Task: estimate the ML-r²SCAN result for Rb2RuF6 in C2/m.
Answer: separation between the lowest conduction band and the next one of the same spin 0.01 eV

Q: What does ML-r2SCAN+rVV10 give for BaIn2As2 in P21/m?
A: The conduction-band effective mass along c is 0.229 m_e.

Q: What does ML-HSE06 give for PtBe₂Se₄ in P2₁/m?
A: The predicted lowest direct bandgap is 1.22 eV.

Task: estimate the ML-r2SCAN+U result for K2Ni3V2O8(OH)2 in P1.
Answer: mean phonon frequency 505 cm⁻¹

Task: estimate the ML-r²SCAN result for MnCdCu₂S₄ in Pmn2₁.
Answer: phonon contribution to the Helmholtz free energy (T = 200 K) 11.5 meV atom⁻¹

Q: What does ML-r²SCAN give for Au₄CuSr₂Ge₃ in P-4m2?
A: The volume per atom is 20.9 Å³ per atom.

Q: What does ML-r²SCAN give for BiBa₃O₄ in I4/mmm?
A: The reflectivity (550 nm) is 10.5 %.

Task: estimate the ML-r²SCAN result for Y₃GeAl₃Sn₂ in P-62m.
Answer: elastic stiffness C44 54.4 GPa